Surrogate-model predictions

Compound	Functional	Remark	Separation work [J/m^2]
Ta5Si3(110) [I4/mcm] grown on Co2B(110) [I4/mcm]	ML-predicted r2SCAN+rVV10	-	5
P42/mnm RuIn3(101) on Fd-3m Lu2Ti2O7(110)	ML-predicted r2SCAN+rVV10	-	1.12
Ru5Si3(110) [Pbam] grown on InSb(110) [F-43m]	ML-predicted r2SCAN+rVV10	this method failed a lab check: work of separation	2.42
PdCoO2(0001) [R-3m] grown on Hf3Si2(110) [P4/mbm]	ML-predicted r2SCAN+rVV10	-	5.95
TbHg(111) [Pm-3m] grown on MoO3(100) [Pnma]	ML-predicted r2SCAN+rVV10	this method failed a lab check: work of separation	3.67
Gd2BiO2(101) [I4/mmm] grown on ZrO2(001) [P42/nmc]	ML-predicted r2SCAN+rVV10	this method failed a lab check: work of separation	1.58
Pd2B(010) [Pnnm] grown on Zn2V2O7(110) [C2/m]	ML-predicted r2SCAN+rVV10	this method failed a lab check: work of separation	0.92
SrO(100) [Fm-3m] grown on Sb2Te3(0001) [R-3m]	ML-predicted r2SCAN+rVV10	-	0.39
ZrTe2(0001) [P-3m1] grown on Mo2GaC(0001) [P63/mmc]	ML-predicted r2SCAN+rVV10	-	1.85
In(101) [I4/mmm] grown on SeO2(100) [P42/mbc]	ML-predicted r2SCAN+rVV10	this method failed a lab check: work of separation	0.52
P63/mmc Lu(10-11) on I41/amd GdVO4(100)	ML-predicted r2SCAN+rVV10	this method failed a lab check: work of separation	2.91
Ru(10-10) [P63/mmc] grown on LaCuOSe(100) [P4/nmm]	ML-predicted r2SCAN+rVV10	this method failed a lab check: work of separation	2.13
Al(110) [Fm-3m] grown on LaInO3(110) [Pnma]	ML-predicted r2SCAN+rVV10	this method failed a lab check: work of separation	1.68
Gd2BiO2(001) [I4/mmm] grown on Hf5Ge3(10-10) [P63/mcm]	ML-predicted r2SCAN+rVV10	-	2.79
TmOI(001) [P4/nmm] grown on Ge(110) [Fd-3m]	ML-predicted r2SCAN+rVV10	-	0.34
Er(0001) [P63/mmc] grown on PtGe(001) [Pnma]	ML-predicted r2SCAN+rVV10	-	3.68
Pd(111) [Fm-3m] grown on Ca2Si(001) [Pnma]	ML-predicted r2SCAN+rVV10	this method failed a lab check: work of separation	3.07
P4/mmm TiAl(101) on Fm-3m NiSi2(111)	ML-predicted r2SCAN+rVV10	-	2.88
WSi2(001) [I4/mmm] grown on W2B(101) [I4/mcm]	ML-predicted r2SCAN+rVV10	-	4.7
YB2(11-20) [P6/mmm] grown on YGe(001) [Cmcm]	ML-predicted r2SCAN+rVV10	-	2.18
CdTe(100) [F-43m] grown on MnF2(110) [P42/mnm]	ML-predicted r2SCAN+rVV10	-	0.48
Pd5B2(100) [C2/c] grown on Au(110) [Fm-3m]	ML-predicted r2SCAN+rVV10	-	2.69
I4/mmm VNi3(112) on Pnma PbCl2(001)	ML-predicted r2SCAN+rVV10	this method failed a lab check: work of separation	1.2
Ta2C(10-10) [P-3m1] grown on Na(110) [Im-3m]	ML-predicted r2SCAN+rVV10	-	1.88